Approximate values: calculated results with some random noise added.

Applied to a vacancy of Hf next to a vacancy of O in HfSiO4 (I41/amd), approximate HSE06 gives the metastable transition level above valence band (0/-1) as 1.68 eV.
The short answer is that the approximate r2SCAN metastable transition level above valence band (+8/+7) for a substitutional C impurity at the O site complexed with a substitutional S impurity at the O site in baddeleyite-type HfO2 (remark: the host may rearrange around C_O–S_O(+8); C_O–S_O(+8) may not be converged; a level of C_O–S_O may be missing) is about -0.23 eV.
For a system consisting of a substitutional C impurity at the O site complexed with a substitutional Sc impurity at the Zr site in monoclinic ZrO2, the approximate HSE06 metastable transition level above valence band (+5/+4) is about 2.9 eV.
When a substitutional N impurity at the O site complexed with a substitutional Si impurity at the La site in hexagonal La2O3 (P-3m1) is treated with approximate PBE0, the metastable transition level above valence band (0/-1) is 5.02 eV.
Applied to a substitutional Ge impurity at the Al site complexed with a vacancy on the N sublattice in wurtzite AlN, approximate HSE06 gives the metastable transition level above valence band (-1/-2) as about 4.54 eV.
Within the approximate r2SCAN approximation, the metastable transition level above valence band (+1/0) for a vacancy on the O sublattice complexed with a vacancy on the Ti sublattice in rutile TiO2 (P42/mnm) (remark: sensitive to the host's soft mode; the host may rearrange around v_O–v_Ti(+1); the host may rearrange around v_O–v_Ti(0)) takes the value about 1.17 eV.
Method: approximate r2SCAN; property: metastable transition level above valence band (0/-1); structure: substitutional As complexed with substitutional Si in cubic diamond (C); value: 3.60 eV.
